{"compound": "Y4Sn2N", "space_group": "I4/mmm", "method": "ML-r2SCAN meta-GGA", "intrinsic resistivity at 300 K [μΩ·cm]": 90}
{"compound": "CrPd3Pt4", "space_group": "I4/mmm", "system": "Pt and Cr on each other's sites, charge: 0", "method": "ML-r2SCAN meta-GGA", "formation energy of a close antisite pair [eV]": 0.1}
{"compound": "La2BN3", "space_group": "Immm, no. 71", "method": "ML-r2SCAN meta-GGA", "modulus of rigidity (G) [GPa]": 69}
{"compound": "β-(In0.25Ga0.75)2O3/β-(Al0.625Ga0.375)2O3 interface, strained to β-Ga2O3 (010)", "method": "an ML model of a dielectric-dependent hybrid + spin-orbit coupling", "remark": "this method failed a lab check", "valence band offset (β-In0.5Ga1.5O3 relative to β-Al1.25Ga0.75O3) [eV]": 0.1}
{"compound": "In6Te7 (001)", "space_group": "P2_1/m, no. 11", "method": "ML-r2SCAN+rVV10", "surface energy γ [J/m^2]": 0.3}
{"compound": "non-crystalline Pb-Y-Sn-O (cation ratio Pb:Y:Sn = 41:35:24)", "method": "ML-r2SCAN+rVV10", "remark": "a learned potential made the glass", "modulus of elasticity in tension [GPa]": 60}
{"compound": "non-crystalline Si-Mg-B-O (cation ratio Si:Mg:B = 59:30:11)", "method": "ML-r2SCAN with HSE06's shift", "remark": "a learned potential made the glass; this method failed a lab check", "predicted Tauc optical gap [eV]": 6.4}
{"compound": "TlAg2InCl6", "space_group": "R3, no. 146", "method": "ML-r2SCAN+rVV10", "incompressibility [GPa]": 30}
{"compound": "MgCe2HfTe6", "space_group": "I-4, no. 82", "method": "ML-r2SCAN+rVV10", "modulus of rigidity (G) [GPa]": 23}
{"compound": "Mg8Mo16O55Th", "space_group": "P1, no. 1", "method": "ML-HSEsol", "E_form [eV/atom]": -2.2}
{"compound": "CaAuRh", "space_group": "Pnma, no. 62", "system": "single Au ↔ Rh site swap, charge: 0", "method": "ML-r2SCAN meta-GGA", "formation energy of a close antisite pair [eV]": 0.2}
{"compound": "W", "space_group": "Im-3m", "system": "dilute Ca solute", "method": "ML-r2SCAN meta-GGA", "E_sol relative to the pure solute element [eV]": 3.9}
{"compound": "TlInH2Br2F2", "space_group": "Ima2, no. 46", "method": "ML-HSE06 hybrid DFT", "predicted band gap [eV]": 3.7}
{"compound": "Cd solute in Cu at 650 K", "method": "ML-r2SCAN meta-GGA", "free energy of solute segregation to grain boundaries [eV]": -0.5}
{"compound": "ZrGe2 (010) on top of Cu (100), fit 2", "method": "ML-r2SCAN+rVV10", "remark": "this method failed a lab check", "work of separation per unit area [J/m^2]": 2.9}
{"compound": "single-layer MoSi2N4/PdTe2 interface", "method": "ML-r2SCAN+rVV10", "rigid work of separation [J/m^2]": 0.3}
{"compound": "amorphous Hf54Nb46 oxynitride with 13% N", "method": "ML-r2SCAN+rVV10", "remark": "a learned potential made the glass", "modulus of elasticity in tension [GPa]": 127}
{"compound": "V2Sn (001)", "space_group": "Cmme, no. 67", "method": "ML-r2SCAN meta-GGA", "surface energy γ [J/m^2]": 1.3}
{"compound": "BaSr8ZrO10", "space_group": "R3m, no. 160", "method": "ML-r2SCAN meta-GGA", "predicted band gap [eV]": 0.0}
{"compound": "Hg7Rb32MoSe24 (010)", "space_group": "P1, no. 1", "method": "ML-r2SCAN+rVV10", "surface energy γ [J/m^2]": 0.3}
{"compound": "Ru3SeS5", "space_group": "P2_1, no. 4", "method": "ML-HSE06 hybrid DFT", "predicted band gap [eV]": 1.5}
{"compound": "In2O3 (110) on top of Pb2O3 (100)", "method": "ML-r2SCAN+rVV10", "remark": "this method failed a lab check", "work of separation per unit area [J/m^2]": 1.2}
{"compound": "Er5Si3 deposited on Si (110)", "method": "ML-r2SCAN with HSE06 band edges", "remark": "this method failed a lab check; 4f levels left out", "n-type Schottky barrier [eV]": 0.4}
{"compound": "EuLuO2(O2)", "space_group": "Cm, no. 8", "system": "temperature: 300", "method": "ML-r2SCAN meta-GGA", "average lattice thermal conductivity κL at 300 K without isotope scattering (Boltzmann transport equation, r2SCAN) [W/(m K)]": 13}